Zn0.5Mg0.5Se/AlAs0.9375P0.0625 on In0.3125Ga0.6875P(110); ML-HSE06+SOC (remark: this method failed a lab check); conduction band lineup (AlAs0.9375P0.0625 measured from Zn0.5Mg0.5Se): -0.12 eV
glassy Si0.45Al0.3B0.25OxNy (N/(N+O) = 0.52); ML-r²SCAN+rVV10 (remark: a learned potential made the glass); density (d): 2.71 g cm⁻³
Sn2La3Si2N3 (#139); ML-r2SCAN; shear modulus of elasticity: 43.5 GPa
SnAu3Mg (#59), neutral tin-site vacancy, Sn-rich chemical potentials; ML-r2SCAN; defect formation enthalpy ΔHf: 0.68 eV
Bi2LiTe (#2), (010) face; ML-r²SCAN+rVV10; surface energy per unit area: 0.31 J m-2
monolayer MoSe2 on Zn(0001); ML-r²SCAN+rVV10; Wad (unrelaxed): 0.46 J m-2
interface between Sr(111) and K-terminated cubic perovskite-type KMgF3(001); ML-r²SCAN+rVV10 with HSE06 band edges; Schottky barrier to the conduction band: 2.09 eV
Fm-3m LaMg3(111) on Pmn21 AgCu2PS4(010); ML-r²SCAN+rVV10 (remark: this method failed a lab check); work of separation (WoS): 2.33 J m-2
ZrScO4 (#88); ML-HSE06; estimated band-gap energy: 3.50 eV
MnPbLiO4 (#91); ML-r²SCAN+U; bulk modulus B: 99 GPa
ReV3 (P-6m2); ML-PBEsol; formation energy from the elements: -0.18 eV per atom
glassy Al2O3/P2O5-doped SiO2 (12.7 mol% Al2O3 and 8.5 mol% P2O5); ML-r²SCAN+rVV10 (remark: a learned potential made the glass); energy of formation: -2.91 eV per atom
CsRb2F3 (Immm); ML-r2SCAN; conduction-band effective mass: 0.47 m_e
β-(InxGa1−x)2O3 (x = 0.25)/β-AlGaO3 heterojunction (substrate: β-Al0.25In0.5Ga1.25O3(001)); an ML model of a dielectric-dependent hybrid+SOC (remark: this method failed a lab check); conduction band lineup (β-AlGaO3 measured from β-In0.5Ga1.5O3): 1.00 eV
Li2ZrS3 (C2/c), (31-1) surface, from the bulk band edges; ML-HSE06; ionization potential: 6.17 eV
PtAsS (P213), neutral S vacancy, S-rich; ML-r2SCAN; defect formation enthalpy ΔHf: 1.04 eV
Tb2Mg (I4/mmm), (110) surface; ML-r2SCAN; electron work function: 3.36 eV
PtCa2Na3O6 (#12); ML-HSE06; estimated band-gap energy: 0.16 eV
Y3GaOS5 (Pnma), (102) surface, from the bulk band edges; ML-r2SCAN; ionization potential: 6.31 eV
LiGeSrMg2YN4 (#11); ML-DD-RSH-CAM with spin-orbit coupling; estimated band-gap energy: 2.14 eV
Fm-3m Au(110)/P2/c LuTaO4(010) stack; ML-r²SCAN+rVV10 with HSE06 band edges (remark: this method failed a lab check); Schottky barrier to the conduction band: 1.49 eV
Be2PN3 (#2), at a temperature of 300 K; ML-r2SCAN; monoisotopic lattice thermal conductivity: 100 W m-1 K-1
Pd2Gd2CaSb7 (#65); ML-r2SCAN; bulk modulus B: 66 GPa
MnGeO3 (P21/c), Mn migration by the interstitial mechanism, charge: 2, path: the easiest; ML-r²SCAN+U on a learned potential's paths; migration energy barrier: 1.37 eV
NbPr2LiO6 (#14), (10-1) face; ML-r2SCAN (remark: 4f levels left out); ionization potential: 6.08 eV
Al2Ba3Si3 (#63); ML-r2SCAN; intraband plasma frequency: 1.55 eV
CdGeSe3 (#148), (11-20) face; ML-r2SCAN; surface energy per unit area: 0.26 J m-2
GaIn2La (#123); ML-r2SCAN; shear modulus of elasticity: 33.1 GPa
In3La11C20 (#47); ML-r²SCAN+rVV10, from the Fermi surface; mean free-carrier plasma frequency ωpl: 2.49 eV
Ni2CoSb6 (#162), (20-21) face; ML-r2SCAN; surface energy per unit area: 0.83 J m-2
WVSr2O6 (#12); ML-r²SCAN+U; effective mass (holes): 2.01 m_e
Ta3PPt10 (#98); ML-r2SCAN; bulk modulus B: 264 GPa